Task: estimate the ML-r2SCAN+rVV10 with HSE06 band edges result for SrZn2As2 (0001) grown on Ga3PO7 (11-20).
Answer: barrier height for holes going from the film to the substrate 3.29 eV

Task: estimate the ML-HSE result for P incorporated on the Bi sublattice in BaBiSbO6 (space group No. 163) (remark: further charges may be stable).
Answer: transition level ε(0/1−) measured from the VBM 2.47 eV

Q: What does ML-r²SCAN give for BaHf7IrO16 (space group P21)?
A: The shear modulus G is 79 GPa.

Q: What does ML-r2SCAN+rVV10 with HSE06 band edges give for Ag2ZnSnS4 (001) grown on cubic ZrO2 (111)?
A: The barrier height for holes going from the film to the substrate is 2.96 eV.

Task: estimate the ML-r²SCAN result for LiPd6Ge (space group Fm-3m).
Answer: shear modulus G 34.8 GPa

Q: What does ML-HSE give for winstanleyite (TiTe3O8)?
A: The predicted E_gap is 4.12 eV.

Task: estimate the ML-HSE06 + SOC result for the In0.5Al0.5As0.5625P0.4375/InP heterojunction grown on GaAs(001) (remark: this method failed a lab check).
Answer: barrier height for electrons going from the first layer to the second layer -0.42 eV

Task: estimate the ML-r²SCAN result for LaOsGa (space group No. 129).
Answer: ρ(300 K) 76 μΩ-cm

Task: estimate the ML-r2SCAN+rVV10 result for a-(Ge0.71Si0.29)O2 (remark: a learned potential made the glass).
Answer: ρ 3.22 g/cc

Task: estimate the ML-r²SCAN result for the BaCaPd8B2(0001) surface (space group No. 191).
Answer: γ_surf 1.25 J m⁻²

Task: estimate the ML-r²SCAN result for the Ti2Ga2Al(010) surface (space group No. 36).
Answer: γ_surf 1.61 J m⁻²

Task: estimate the ML-r²SCAN result for DySbO3 (space group No. 62).
Answer: K_0 114 GPa

Task: estimate the ML-r²SCAN result for CaAu5 on β-Ga2O3(010).
Answer: interface energy per unit area 0.36 J m⁻²

Q: What does ML-r²SCAN give for Sc2NiSi3 (space group No. 59)?
A: The shear modulus G is 74 GPa.

Task: estimate the ML-HSE result for the TiGeO4(100) surface (space group No. 141) (from the bulk band edges).
Answer: ionization energy 8.93 eV

Q: What does ML-r²SCAN give for crystalline NbZr on amorphous ZrO2 with 2 O/nm² between them (remark: a learned potential made the glass)?
A: The unrelaxed interfacial separation energy per unit area is 3.82 J m⁻².

Q: What does ML-HSE06 + SOC give for the GaAs0.25P0.75/Si0.125Ge0.875 heterojunction grown on In0.3125Al0.6875P(001) (remark: this method failed a lab check)?
A: The barrier height for electrons going from the first layer to the second layer is -0.09 eV.

Task: estimate the ML-r²SCAN result for MgBe2Fe3F42 (space group No. 166).
Answer: hole effective mass m_p* 14.4 m_e

Q: What does ML-r2SCAN+rVV10 with HSE06 band edges give for a S interstitial in Bi2Te2S (space group No. 166) (in the growth that favours it most) (remark: further charges may be stable)?
A: The midgap formation energy is 1.50 eV.

Q: What does ML-r²SCAN give for a-Al38.1Mg7.3O35N19.7 (remark: a learned potential made the glass)?
A: The predicted electronic gap counting tail states is 2.79 eV.

Q: What does ML-r²SCAN give for a-In-Al-Sn-O (cation ratio In:Al:Sn = 70:19:11) (remark: a learned potential made the glass)?
A: The DC dielectric constant is 14.8.

Task: estimate the ML-r2SCAN+U+rVV10 result for Ba3Mo2O9 (space group No. 194).
Answer: K_0 80 GPa

Q: What does ML-HSE give for Cl incorporated on the O sublattice in Ho2MgCdSO4 (space group No. 164) (remark: further charges may be stable; 4f levels left out)?
A: The transition level ε(1+/0) measured from the VBM is 2.94 eV.

Task: estimate the ML-r²SCAN result for NbCu3Ti2 (space group No. 123).
Answer: plasma energy 4.15 eV